Machine-learning estimates, not calculations

[estimated r²SCAN+rVV10] ScGe2(001) on MgGeN2(010) (remark: this method failed a lab check: work of separation): interfacial work of separation = 1.78 J m-2
[estimated r²SCAN+rVV10] TiAlN2(001) [rock salt (100)] on Al(100): interfacial work of separation = 2.19 J m-2
[estimated r²SCAN+rVV10] film of Ca(001) on TaN-ended Ta2N(10−11) (remark: this method has passed no lab check, and failed one on pairs that react): interfacial work of separation = 1.91 J m-2
[estimated r²SCAN+rVV10] Pnma YScO3(100) on R-3c LaAlO3(11-20): interfacial work of separation = 3.48 J m-2
[estimated r²SCAN+rVV10] Fm-3m Au(111) on P-3m1 Sm2O2S(0001) (remark: this method failed a lab check: work of separation): interfacial work of separation = 0.82 J m-2
[estimated r²SCAN+rVV10] ZrSi(010) on Cu2SiSe3(010) (remark: this method failed a lab check: work of separation): interfacial work of separation = 1.14 J m-2
[estimated r²SCAN+rVV10] YPt3(100) on Pd(111): interfacial work of separation = 3.75 J m-2
[estimated r²SCAN+rVV10] Mo5Si3(100) on Ho(10-11): interfacial work of separation = 3.48 J m-2
[estimated r²SCAN+rVV10] ScAl3C3(0001) on ScAl3N4(010) [wurtzite (11-20)]: interfacial work of separation = 1.8 J m-2
[estimated r²SCAN+rVV10] Fe3Al2Si4(001) on Sn(100): interfacial work of separation = 2.24 J m-2
[estimated r²SCAN+rVV10] V3Si(111) on In(001): interfacial work of separation = 2.67 J m-2
[estimated r²SCAN+rVV10] monoclinic Ga2O3(100) on ZnCl2(010): interfacial work of separation = 0.62 J m-2
[estimated r²SCAN+rVV10] film of La(111) on ScB2(10−11) (remark: this method has passed no lab check, and failed one on pairs that react): interfacial work of separation = 2.37 J m-2
[estimated r²SCAN+rVV10] In4Sn3O12(100) on cubic ZnS(110): interfacial work of separation = 0.85 J m-2
[estimated r²SCAN+rVV10] NiAl(110) on InP(110) (remark: this method failed a lab check: work of separation): interfacial work of separation = 1.67 J m-2
[estimated r²SCAN+rVV10] Hf(0001) on B-ended ScB2(11−21) (aluminium diboride structure) (remark: this method has passed no lab check, and failed one on pairs that react): interfacial work of separation = 4.99 J m-2
[estimated r²SCAN+rVV10] NaTmS2(10-14) on CsPbCl3(100): interfacial work of separation = 0.68 J m-2
[estimated r²SCAN+rVV10] TaNi2(001) on Ta3AlC2(0001): interfacial work of separation = 5.25 J m-2
[estimated r²SCAN+rVV10] film of Sb(0001) on Ti-ended TiB2(0001) (remark: this method has passed no lab check, and failed one on pairs that react): interfacial work of separation = 2.48 J m-2
[estimated r²SCAN+rVV10] Fd-3m La2Hf2O7(110) on F-43m DyNiSb(110): interfacial work of separation = 0.98 J m-2
[estimated r²SCAN+rVV10] La2O2S(01-11) on Cs2PtC2(10-10): interfacial work of separation = 0.26 J m-2
[estimated r²SCAN+rVV10] P63/mmc Pt2B(10-10) on Fm-3m Au(100): interfacial work of separation = 2.59 J m-2
[estimated r²SCAN+rVV10] ScF3(100) on Ba3TiS5(001): interfacial work of separation = 0.99 J m-2
[estimated r²SCAN+rVV10] Sc2C(0001) on V2AlC(0001): interfacial work of separation = 3.47 J m-2